Estimates for ideal, clean interfaces

Within surrogate r2SCAN+rVV10, trigonal TiSe2(0001) deposited on hexagonal TaSi2(10-11) is found to have an ideal work of separation (W_sep) of 0.9 J/m2.